Estimated by a model fitted to DFT

crystal	symmetry	case	method	remark	result
zinc-blende gallium monophosphide	F-43m	Ti–I defect pair (TiGa–IP)	ML-estimated DFT-HSE06	-	complex binding energy (neutral pair from neutral constituents, energy released on pairing) 1.08 eV
scandium sesquioxide	Ia-3	Re<sub>i</sub> diffusion, bixbyite, 2+ charge state	surrogate DFT-r2SCAN	-	migration barrier 2.38 eV
h-boron nitride	-	Be–Ta defect pair (Be<sub>i</sub>–Ta<sub>B</sub>)	ML-predicted DFT-HSE06	shallow levels aren't counted	double donor level (2+/+) above E<sub>v</sub> 2.26 eV
alpha-aluminum(III) oxide	-	Cr–Mg defect pair (Cr<sub>i</sub>–Mg<sub>Al</sub>)	ML-DFT-HSE06	-	complex binding energy (E<sub>F</sub> at the CBM, energy released on pairing) -0.19 eV
gallium sesquioxide	C2/m	vacancy-assisted diffusion of substitutional Br on O sites, β-phase, 1+ charge state	ML-predicted DFT-HSE06	-	migration barrier 3.74 eV
hafnium(IV) oxide	Pca2<sub>1</sub>	Mg–Lu defect pair (MgHf–LuHf)	ML-estimated DFT-HSE06	shallow levels aren't counted	acceptor level (0/-) above E<sub>v</sub> 1.01 eV
cuprite (red copper oxide)	-	W–As defect pair (WCu–AsO)	ML-predicted DFT-HSE06	-	complex binding energy ((As<sub>O</sub>–W<sub>Cu</sub>) (q = +1) formed from As<sub>O</sub> (q = 0) + W<sub>Cu</sub> (q = +1), energy released on pairing) 0.74 eV
C	Fd-3m	Ge on C's site next to Pd on C's site	ML-DFT-HSE06	-	complex binding energy ((Ge<sub>C</sub>–Pd<sub>C</sub>) (q = +2) formed from Ge<sub>C</sub> (q = 0) + Pd<sub>C</sub> (q = +2), energy released on pairing) 0.44 eV
bixbyite diindium trioxide	-	Ni–In defect pair (Ni<sub>i</sub>–In<sub>O</sub>)	surrogate DFT-HSE06	-	complex binding energy ((In<sub>O</sub>–Ni<sub>i</sub>) (q = 0) formed from In<sub>O</sub> (q = -1) + Ni<sub>i</sub> (q = +1), energy released on pairing) 1.3 eV
cubic Y2O3	Ia-3	Sr on Y's site next to Zn on Y's site	surrogate DFT-HSE06	shallow levels aren't counted	transition level (2-/4-) above E<sub>v</sub> 5.65 eV
2H-WSe2	P63/mmc	Mn on W's site next to O on Se's site	estimated DFT-HSE06	-	complex binding energy ((Mn<sub>W</sub>–O<sub>Se</sub>) (q = -1) formed from Mn<sub>W</sub> (q = -1) + O<sub>Se</sub> (q = 0), energy released on pairing) 0.13 eV
periclase (magnesium monoxide)	-	N–Li defect pair (N<sub>i</sub>–Li<sub>i</sub>)	ML-estimated DFT-HSE06	shallow levels aren't counted	triple donor level (3+/2+) above E<sub>v</sub> 0.67 eV
zinc-blende ZnS	F-43m	In on Zn's site next to Si on S's site	ML-estimated DFT-HSE06	-	complex binding energy ((In<sub>Zn</sub>–Si<sub>S</sub>) (q = 0) formed from In<sub>Zn</sub> (q = +1) + Si<sub>S</sub> (q = -1), energy released on pairing) 0.96 eV
Si2N2O	Cmc21	As migration by the vacancy mechanism, orthorhombic, on N's site, paired with a vacancy of N, charge +3	ML-DFT-HSE06	-	migration barrier 3.8 eV
zinc-blende Si<sub>0.5</sub>Ge<sub>0.5</sub>	-	B–Au defect pair (BSi–AuSi), ordered alloy	surrogate DFT-HSE06	-	complex binding energy (E<sub>F</sub> at the CBM, energy released on pairing) -0.43 eV
2H-tungsten(IV) sulfide	P6<sub>3</sub>/mmc	W–In defect pair (W<sub>i</sub>–In<sub>W</sub>)	surrogate DFT-HSE06	-	complex binding energy ((In<sub>W</sub>–W<sub>i</sub>) (q = 0) formed from In<sub>W</sub> (q = -2) + W<sub>i</sub> (q = +2), energy released on pairing) 2.25 eV
wurtzite aluminium nitride	P6<sub>3</sub>mc	Si–As defect pair (SiAl–AsN)	ML-predicted DFT-HSE06	shallow levels aren't counted	double donor level (2+/+) above E<sub>v</sub> 0.59 eV
monoclinic zirconium(IV) oxide	-	H–Sn defect pair (H<sub>i</sub>–Sn<sub>Zr</sub>)	estimated DFT-HSE06	shallow levels aren't counted	transition level (-/3-) above E<sub>v</sub> 4.51 eV
alpha-quartz SiO2	P3221	Sr on Si's site next to a vacancy of O	estimated DFT-HSE06	-	complex binding energy ((Sr<sub>Si</sub>–Va<sub>O</sub>) (q = -1) formed from Sr<sub>Si</sub> (q = -1) + Va<sub>O</sub> (q = 0), energy released on pairing) 3.43 eV
zincite (zinc monoxide)	-	F–Ag defect pair (F<sub>i</sub>–Ag<sub>Zn</sub>)	ML-DFT-HSE06	-	complex binding energy ((Ag<sub>Zn</sub>–F<sub>i</sub>) (q = 0) formed from Ag<sub>Zn</sub> (q = 0) + F<sub>i</sub> (q = 0), energy released on pairing) 0.75 eV
indium gallium zinc oxide	P2/m	Mg–Ca defect pair (MgIn–CaGa), ordered alloy	ML-DFT-HSE06	-	complex binding energy ((Ca<sub>Ga</sub>–Mg<sub>In</sub>) (q = -2) formed from Ca<sub>Ga</sub> (q = -1) + Mg<sub>In</sub> (q = -1), energy released on pairing) -0.32 eV
diamond cubic elemental silicon	Fd-3m	defect pair of substitutional vanadium and substitutional Te	ML-predicted DFT-HSE06	-	complex binding energy ((Te<sub>Si</sub>–vanadium<sub>Si</sub>) (q = +1) formed from Te<sub>Si</sub> (q = +1) + vanadium<sub>Si</sub> (q = 0), energy released on pairing) 1.53 eV
SiC	P63mc	H migration by the vacancy mechanism, 4H, on C's site, paired with a vacancy of C, charge -1	ML-estimated DFT-r2SCAN	-	migration barrier 3.27 eV
gallium mononitride	P6<sub>3</sub>mc	Ag<sub>i</sub> diffusion, wurtzite, 1+ charge state	estimated DFT-r2SCAN	-	migration barrier 0.8 eV
β-trisilicon tetranitride	P6<sub>3</sub>/m	Si–Ca defect pair (SiN–CaSi)	surrogate DFT-HSE06	shallow levels aren't counted	acceptor level (0/-) above E<sub>v</sub> 2.97 eV
AlAs	F-43m	Ga migration by the vacancy mechanism, zinc-blende, on Al's site, paired with a vacancy of Al, charge -3	surrogate DFT-HSE06	-	migration barrier 1.99 eV
germanium	Fd-3m	vacancy-assisted diffusion of substitutional P on Ge sites, diamond-cubic, 1+ charge state	estimated DFT-HSE06	-	migration barrier 1.41 eV
CuAu-I ordered InGaAs2	P-4m2	Hf on Ga's site next to Te on As's site, an ordered alloy	surrogate DFT-HSE06	-	complex binding energy (neutral pair from neutral constituents, energy released on pairing) -0.34 eV
HfZrO4	Pc	S on O's site next to W on Hf's site, an ordered alloy	ML-estimated DFT-HSE06	-	complex binding energy ((S<sub>O</sub>–W<sub>Hf</sub>) (q = +6) formed from S<sub>O</sub> (q = +4) + W<sub>Hf</sub> (q = +2), energy released on pairing) -0.71 eV
tantalum(III) nitride	P-6m2	vacancy-assisted diffusion of substitutional Cd on Ta sites, WC-type	ML-predicted DFT-r2SCAN	-	migration barrier 3.21 eV
hexagonal lanthanum sesquioxide	P-3m1	H–Zn defect pair (H<sub>i</sub>–Zn<sub>La</sub>)	ML-DFT-HSE06	-	complex binding energy ((Zn<sub>La</sub>–H<sub>i</sub>) (q = +1) formed from Zn<sub>La</sub> (q = 0) + H<sub>i</sub> (q = +1), energy released on pairing) 0.68 eV
zinc-blende boron monoarsenide	-	Na–K defect pair (Na<sub>i</sub>–K<sub>B</sub>)	surrogate DFT-HSE06	-	complex binding energy ((K<sub>B</sub>–Na<sub>i</sub>) (q = 0) formed from K<sub>B</sub> (q = -1) + Na<sub>i</sub> (q = +1), energy released on pairing) 1.13 eV